# Neural-network predictions for real and hypothetical materials (not first-principles results)

| compound | space group | method | imaginary dielectric function ε_2 (interband only) at 1.5 eV |
|---|---|---|---|
| orthorhombic Si5W3 | Cmmm | ML-r2SCAN | 11.3 |
| monoclinic BiSm4Sb2Se | P2/m | ML-r2SCAN+rVV10 | 7.2 |